Properties predicted by machine learning for materials that may not exist (not first-principles results):

formula  method  remark  result
Pm-3m RbHgF3(100) on P3121 Te(10-10)  ML-r2SCAN+rVV10 with HSE06 band edges  -  valence band offset of RbHgF₃ with respect to Te -1.51 eV
cubic Si(100) with a tetragonal SrS₂(112) overlayer, lattice match 4  ML-r2SCAN+rVV10 with HSE06 band edges  -  valence band offset of SrS₂ with respect to Si -0.61 eV
Pnna SnWO4(010) on I41/a NbO2(100)  ML-r2SCAN+rVV10 with HSE06 band edges  -  valence band offset of SnWO₄ with respect to NbO₂ -0.57 eV
Pm-3m KMnF3(100) on Cmc21 Bi2GeO5(100)  ML-r2SCAN+rVV10 with HSE06 band edges  -  valence band offset of KMnF₃ with respect to Bi₂GeO₅ 1.08 eV
monoclinic As₂Te₃(100) with a cubic SnTe(100) overlayer  ML-r2SCAN+rVV10 with HSE06 band edges  -  valence band offset of SnTe with respect to As₂Te₃ 0.80 eV
cubic GaP(110) with a cubic BaF₂(110) overlayer  ML-r2SCAN+rVV10 with HSE06 band edges  -  valence band offset of BaF₂ with respect to GaP -5.11 eV
monoclinic Bi₂Se₃O₁₀(111̄) with a rhombohedral RbLuS₂(101̄4) overlayer  ML-r2SCAN+rVV10 with HSE06 band edges  -  valence band offset of RbLuS₂ with respect to Bi₂Se₃O₁₀ 2.30 eV
hexagonal CdSe(101̄0) with a monoclinic HfSe₃(001) overlayer  ML-r2SCAN+rVV10 with HSE06 band edges  -  valence band offset of HfSe₃ with respect to CdSe 0.20 eV
half-Heusler YNiSb(100) with a rhombohedral AlF₃(011̄2) overlayer  ML-r2SCAN+rVV10 with HSE06 band edges  -  valence band offset of AlF₃ with respect to YNiSb -7.25 eV
rock-salt LiI(110) with a tetragonal LaOF(001) overlayer  ML-r2SCAN+rVV10 with HSE06 band edges  -  valence band offset of LaOF with respect to LiI -1.19 eV
cubic Y₂Ti₂O₇(110) with a tetragonal AgYTe₂(001) overlayer  ML-r2SCAN+rVV10 with HSE06 band edges  -  valence band offset of AgYTe₂ with respect to Y₂Ti₂O₇ 3.39 eV
tetragonal GeO₂(100) with a tetragonal AgGaS₂(101) overlayer  ML-r2SCAN+rVV10 with HSE06 band edges  -  valence band offset of AgGaS₂ with respect to GeO₂ 3.09 eV
tetragonal PtS(001) with a cubic ZrOS(110) overlayer, lattice match 2  ML-r2SCAN+rVV10 with HSE06 band edges  -  valence band offset of ZrOS with respect to PtS -0.97 eV
orthorhombic Sr₂SnS₄(100) with a half-Heusler YNiSb(110) overlayer, lattice match 2  ML-r2SCAN+rVV10 with HSE06 band edges  -  valence band offset of YNiSb with respect to Sr₂SnS₄ 2.58 eV
cubic BaSnO₃(100) with a rock-salt LiF(100) overlayer, lattice match 4  ML-r2SCAN+rVV10 with HSE06 band edges  -  valence band offset of LiF with respect to BaSnO₃ -2.85 eV
cubic SrTiO₃(100) with a cubic Ba₂MgWO₆(110) overlayer  ML-r2SCAN+rVV10 with HSE06 band edges  -  valence band offset of Ba₂MgWO₆ with respect to SrTiO₃ -0.44 eV
Fm-3m K2PtCl6(111) on Pmc21 AlInN2(100) [wurtzite (11-20)]  ML-r2SCAN+rVV10 with HSE06 band edges  -  valence band offset of K₂PtCl₆ with respect to AlInN₂ -1.71 eV
Fd-3m La2Sn2O7(100) on R-3c Al2O3(01-12), fit 4  ML-r2SCAN+rVV10 with HSE06 band edges  -  valence band offset of La₂Sn₂O₇ with respect to Al₂O₃ 0.28 eV
cubic CeO₂(111) with a cubic BaSnO₃(100) overlayer  ML-r2SCAN+rVV10 with HSE06 band edges  -  valence band offset of BaSnO₃ with respect to CeO₂ 0.25 eV
tetragonal PrSF(001) with a tetragonal CsAuCl₃(100) overlayer  ML-r2SCAN+rVV10 with HSE06 band edges  4f levels left out  valence band offset of CsAuCl₃ with respect to PrSF 0.31 eV
orthorhombic ScAlN₂(010) [wurtzite (10-10)] with a tetragonal Ba₄As₂O(001) overlayer  ML-r2SCAN+rVV10 with HSE06 band edges  -  valence band offset of Ba₄As₂O with respect to ScAlN₂ 1.24 eV
hexagonal Si₃N₄(101̄0) with a cubic GaSb(110) overlayer  ML-r2SCAN+rVV10 with HSE06 band edges  -  valence band offset of GaSb with respect to Si₃N₄ 1.94 eV
cubic BaSnO₃(100) with a tetragonal BAsO₄(100) overlayer  ML-r2SCAN+rVV10 with HSE06 band edges  -  valence band offset of BAsO₄ with respect to BaSnO₃ -4.17 eV
P-4m2 InGaP2(112) [zincblende (110)] on I4/mmm BaO2(001)  ML-r2SCAN+rVV10 with HSE06 band edges  -  valence band offset of InGaP₂ with respect to BaO₂ 1.12 eV